MoSe2 monolayer supported on Zn(0001) by ML-r2SCAN+rVV10 -> unrelaxed work of separation W_sep 0.46 J/m2
PtTe2 monolayer supported on Sc(0001) by ML-r2SCAN+rVV10 -> unrelaxed work of separation W_sep 2.25 J/m2
monolayer WS2 on TiN(100) by ML-r2SCAN+rVV10 -> unrelaxed work of separation W_sep 0.66 J/m2
WSSe monolayer (Se side down) supported on TiN(110) by ML-r2SCAN+rVV10 -> unrelaxed work of separation W_sep 0.95 J/m2
InSe monolayer supported on Rh(100) by ML-r2SCAN+rVV10 -> unrelaxed work of separation W_sep 1.89 J/m2
PtS2 monolayer supported on PdBi2 by ML-r2SCAN+rVV10 -> unrelaxed work of separation W_sep 0.44 J/m2
monolayer GeSe on Co(10-10) by ML-r2SCAN+rVV10 -> unrelaxed work of separation W_sep 3.07 J/m2
monolayer ZrNCl on Bi(01-12) by ML-r2SCAN+rVV10 -> unrelaxed work of separation W_sep 0.25 J/m2
PdSe2 monolayer supported on Cd(10-10) by ML-r2SCAN+rVV10 -> unrelaxed work of separation W_sep 0.51 J/m2
monolayer MoSe2 on Mg(0001) by ML-r2SCAN+rVV10 -> unrelaxed work of separation W_sep 0.50 J/m2
MoSi2N4 monolayer supported on Ti2CCl2 by ML-r2SCAN+rVV10 -> unrelaxed work of separation W_sep 0.29 J/m2
arsenene monolayer supported on Bi(01-12) by ML-r2SCAN+rVV10 -> unrelaxed work of separation W_sep 0.34 J/m2
ZrS3 monolayer supported on ZrTe2 by ML-r2SCAN+rVV10 -> unrelaxed work of separation W_sep 0.27 J/m2
monolayer PtSe2 on NbSe2 by ML-r2SCAN+rVV10 -> unrelaxed work of separation W_sep 0.31 J/m2
WSSe monolayer (Se side down) supported on PtTe2 by ML-r2SCAN+rVV10 -> unrelaxed work of separation W_sep 0.28 J/m2
BiOI monolayer supported on Zn(10-10) by ML-r2SCAN+rVV10 -> unrelaxed work of separation W_sep 0.30 J/m2
BiOI monolayer supported on NiSi2(110) by ML-r2SCAN+rVV10 -> unrelaxed work of separation W_sep 0.29 J/m2
MoS2 monolayer supported on Ni(111) by ML-r2SCAN+rVV10 -> unrelaxed work of separation W_sep 1.46 J/m2
WS2 monolayer supported on VS2 by ML-r2SCAN+rVV10 -> unrelaxed work of separation W_sep 0.32 J/m2
TiS3 monolayer supported on ZrN(100) by ML-r2SCAN+rVV10 -> unrelaxed work of separation W_sep 2.78 J/m2
monolayer SnO on Ni(111) by ML-r2SCAN+rVV10 -> unrelaxed work of separation W_sep 1.76 J/m2
GeS monolayer supported on Ag(110) by ML-r2SCAN+rVV10 -> unrelaxed work of separation W_sep 0.88 J/m2
monolayer ZrS2 on NbC(100) by ML-r2SCAN+rVV10 -> unrelaxed work of separation W_sep 1.06 J/m2
PbI2 monolayer supported on Pb(111) by ML-r2SCAN+rVV10 -> unrelaxed work of separation W_sep 0.25 J/m2